Crystal	Theory	Remark	Result
AgNbO3/PbZrO3 heterojunction grown on SrTiO3(001)	an ML model of a dielectric-dependent hybrid+SOC	this method failed a lab check	conduction-band edge of PbZrO3 above that of AgNbO3 1.09 eV
BaSnO3/YGaO3 on SrTiO3(001)	an ML model of a dielectric-dependent hybrid+SOC	this method failed a lab check	conduction-band edge of YGaO3 above that of BaSnO3 2.75 eV
Sr0.5Pb0.5Sn0.75Ti0.25O3/PbHf0.75Ti0.25O3 heterojunction grown on NdScO3(001)	an ML model of a dielectric-dependent hybrid+SOC	this method failed a lab check	conduction-band edge of PbHf0.75Ti0.25O3 above that of Sr0.5Pb0.5Sn0.75Ti0.25O3 -0.52 eV
KTa0.75Nb0.25O3/Ba0.5Sr0.5Hf0.75Ti0.25O3 on NaTaO3(001)	an ML model of a dielectric-dependent hybrid+SOC	this method failed a lab check	conduction-band edge of Ba0.5Sr0.5Hf0.75Ti0.25O3 above that of KTa0.75Nb0.25O3 1.15 eV
NaTa0.75Nb0.25O3/Ba0.5Sr0.5TiO3 on Sr0.5Ca0.5HfO3(001)	an ML model of a dielectric-dependent hybrid+SOC	this method failed a lab check	conduction-band edge of Ba0.5Sr0.5TiO3 above that of NaTa0.75Nb0.25O3 -0.16 eV
BaSnO3/PbHf0.25Ti0.75O3 heterojunction grown on SrZr0.5Sn0.5O3(001)	an ML model of a dielectric-dependent hybrid+SOC	this method failed a lab check	conduction-band edge of PbHf0.25Ti0.75O3 above that of BaSnO3 0.62 eV
SrHf0.75Ge0.25O3/PbZrO3 heterojunction grown on Ba0.5Sr0.5HfO3(001)	an ML model of a dielectric-dependent hybrid+SOC	this method failed a lab check	conduction-band edge of PbZrO3 above that of SrHf0.75Ge0.25O3 -1.72 eV
β-Al0.25In0.25Ga1.5O3/β-In0.25Ga1.75O3 heterojunction grown on β-AlIn0.25Ga0.75O3(010)	an ML model of a dielectric-dependent hybrid+SOC	this method failed a lab check	conduction-band edge of β-In0.25Ga1.75O3 above that of β-Al0.25In0.25Ga1.5O3 -0.23 eV